Estimated by a model fitted to DFT

monoclinic zirconium(IV) oxide [#14], (Na_Zr + Ca_Zr) complex by ML-estimated HSE06 (remark: shallow levels aren't counted) => charge-state transition level (-1/-3) under the CBM 3.65 eV
sapphire (aluminum(III) oxide), (P_O + Ge_Al) complex by ML-HSE06 (remark: shallow levels aren't counted) => charge-state transition level (+3/+2) under the CBM 6.58 eV
wurtzite aluminium nitride, (Be_Al + As_N) complex by ML-estimated HSE06 (remark: shallow levels aren't counted) => charge-state transition level (+3/+2) under the CBM 4.96 eV
4H-carborundum [#186], vanadium replacing Si next to Ga replacing Si by estimated HSE06 (remark: shallow levels aren't counted) => charge-state transition level (-1/-2) under the CBM 0.58 eV
monoclinic hafnium(IV) oxide [#14], (F_O + Cd_Hf) complex by ML-estimated HSE06 (remark: shallow levels aren't counted) => charge-state transition level (-1/-3) under the CBM 0 eV
diamond cubic elemental silicon, (Ni_i + Be_Si) complex by estimated HSE06 (remark: shallow levels aren't counted) => charge-state transition level (0/-1) under the CBM 1.06 eV
HfZrO4 (hafnium zirconate) [#7], (C_i + La_Hf) complex, alloy in an ordered configuration by estimated HSE06 (remark: shallow levels aren't counted) => charge-state transition level (+3/0) under the CBM 2.4 eV
BN [F-43m], interstitial Cl next to interstitial K by estimated HSE06 (remark: shallow levels aren't counted) => charge-state transition level (+2/+1) under the CBM 2.95 eV
rutile germanium(IV) oxide [#136], (V_Ge + Na_Ge) complex by ML-estimated HSE06 (remark: shallow levels aren't counted) => charge-state transition level (+1/0) under the CBM 2.99 eV
periclase (magnesium monoxide), (Zn_Mg + F_O) complex by ML-predicted HSE06 (remark: shallow levels aren't counted) => charge-state transition level (0/-1) under the CBM 0.12 eV
C (carbon) [#227], (N_C + Ag_C) complex by surrogate HSE06 (remark: shallow levels aren't counted) => charge-state transition level (0/-1) under the CBM 3.15 eV